Calculated results with some random noise added

1. 4H-SiC (P63mc), C on the Si sublattice and substitutional C on the Si site on neighbouring sites: approximate HSE06 binding energy (positive if they attract) (Fermi level at the valence band's top) 0.45 eV